Output of a DFT surrogate for materials that may not exist

Within ML-r²SCAN+rVV10 with HSE06 band edges, Pm-3m LiTl(100) on R-3c Al2O3(11-23) (remark: this method failed a lab check) is found to have an n-SBH of 3.2 eV. Within an ML model of a dielectric-dependent hybrid + spin-orbit coupling, a BiAlO₃/CaTi₀.₂₅Zr₀.₇₅O₃ heterostructure, (001) orientation, at the in-plane lattice constant of LaGa₀.₂₅Sc₀.₇₅O₃ (remark: this method failed a lab check) is found to have a valence band offset ΔE_v (positive if lower in CaZr₀.₇₅Ti₀.₂₅O₃) of 0.9 eV. Pr2DyAs3 [P-3m1] was studied in ML-r²SCAN+rVV10, where its G equals 53 GPa. Within ML-r²SCAN+rVV10, Cs4Zr4Tl4Te3Se9 [P21/c] is found to have a G of 9 GPa. ZrRu(110) on an AgInS₂(101) substrate was studied in ML-r²SCAN+rVV10 with HSE06 band edges (remark: this method failed a lab check), where its n-SBH equals 0.0 eV. an In₀.₃₁₂₅Ga₀.₆₈₇₅As₀.₁₂₅Sb₀.₈₇₅/Hg₀.₄₃₇₅Mg₀.₅₆₂₅Se₀.₈₁₂₅Te₀.₁₈₇₅ heterostructure, (001) orientation, at the in-plane lattice constant of GaSb was studied in ML-HSE06 + spin-orbit coupling (remark: this method failed a lab check), where its valence band offset ΔE_v (positive if lower in Hg₀.₄₃₇₅Mg₀.₅₆₂₅Se₀.₈₁₂₅Te₀.₁₈₇₅) equals 1.3 eV. Within ML-r²SCAN+rVV10, amorphous Ba74Mo26 oxide (remark: a learned potential made the glass) is found to have a gravimetric density of 5.5 g/cm3. Within ML-r²SCAN, quasi-harmonic to first order, β-AlF₃ is found to have an α_V/3 at 300 K (r2SCAN) of 12 ×10⁻⁶ K⁻¹. Within ML-BEEF-vdW, on RPBE's structures, the (10-10) surface plane of PtTi₃N₂ [No. 194] is found to have an energy of adsorption E_ad of hydrogen at the BEEF-vdW level of -0.6 eV. SrZnGe [No. 187] was studied in ML-r²SCAN, where its ħω_p equals 2.5 eV. PdBi2 on AlN(000-1) was studied in ML-r²SCAN with HSE06 band edges (remark: this method failed a lab check), where its n-SBH equals 3.5 eV. Hg0.3125Mg0.6875Te/Hg0.1875Cd0.8125Te on CdTe(001) was studied in ML-HSE06 + spin-orbit coupling (remark: this method failed a lab check), where its valence band offset ΔE_v (positive if lower in Hg₀.₁₈₇₅Cd₀.₈₁₂₅Te) equals -0.3 eV. Within ML-HSE06 + spin-orbit coupling, a Ga₀.₇₅In₀.₂₅Sb/Al₀.₁₈₇₅In₀.₈₁₂₅As heterostructure, (001) orientation, at the in-plane lattice constant of GaAs (remark: this method failed a lab check) is found to have a valence band offset ΔE_v (positive if lower in In₀.₈₁₂₅Al₀.₁₈₇₅As) of 1.1 eV. amorphous Ge31Te23S40Se6 was studied in ML-r²SCAN+D3 (remark: a learned potential made the glass), where its predicted E_g excluding tail states equals 1.5 eV. Hf₄Mo₃Ru₅ [No. 187] was studied in ML-PBEsol, where its formation energy per atom equals -0.3 eV/atom. silicon aluminum zirconium oxynitride glass (Si₀.₄₄Al₀.₄₂Zr₀.₁₄O₀.₉₅₂N₀.₅₅₉) was studied in ML-r²SCAN+rVV10 (remark: a learned potential made the glass), where its gravimetric density equals 3.4 g/cm3. Sc₂Mg₂Pt₂AuZn [No. 115] was studied in ML-r²SCAN, where its bulk elastic modulus equals 116 GPa. Within ML-r²SCAN, a VGe₂/InAs(001) Schottky junction is found to have a specific interfacial energy of 1.1 J/m^2. Within ML-r²SCAN, the (111) surface plane of Li₂TlAl [No. 216] is found to have a r2SCAN E_ad(H₂O) of -0.7 eV. La₂Rh₅GaB₂ [No. 127] was studied in ML-r²SCAN, where its intrinsic resistivity at 300 K equals 41 μΩ-cm. Within ML-r²SCAN, PdGaAg₂ [No. 194] is found to have a bulk elastic modulus of 119 GPa. The (001) surface plane of GaInP₂ [No. 115] (from the bulk band edges) was studied in ML-r²SCAN, where its E_vac − E_VBM equals 5.0 eV. Y₄Si₃ [No. 220] was studied in ML-HSE06, where its predicted E_gap equals 0.0 eV. Within ML-r²SCAN+rVV10 with HSE06 band edges, a film of SiC(100) (F-43m) on CdTe(100) is found to have a valence band offset ΔE_v (positive if lower in CdTe) of -0.8 eV. Within ML-HSE06, NaF₂AsO₄·2H₂O [No. 19] is found to have an electronic dielectric constant of 2.1. MnTi₃S₆ [No. 166] was studied in ML-HSE06, where its predicted E_gap equals 0.0 eV. a film of Sr₂NI(0001) on InP(110) was studied in ML-r²SCAN+rVV10 with HSE06 band edges, where its valence band offset ΔE_v (positive if lower in InP) equals -0.8 eV. Li₃GdAs₂ [No. 164] was studied in ML-r²SCAN, where its average electron effective mass equals 0.4 m0. PbPaVO5 [C2/c] was studied in ML-r²SCAN, where its bulk elastic modulus equals 96 GPa. The Pd_Ge–Ge_Pd double antisite in ErPdGe [No. 189] (charge: 0) was studied in ML-r²SCAN, where its energy required to interchange two atoms on nearby lattice sites equals 1.3 eV. a W₂B/H-terminated diamond(001) Schottky junction was studied in ML-r²SCAN, where its specific interfacial energy equals 3.5 J/m^2. Within ML-r²SCAN, Hf₄InSi [No. 124] is found to have a ħω_p of 3.3 eV.